Ba3Mo2N6 (space group Imm2) by ML-DFT (r2SCAN) => formation enthalpy -0.9 eV per atom
Ga6FeCo15Ge2 (space group P1) by ML-DFT (r2SCAN) => formation enthalpy -0.1 eV per atom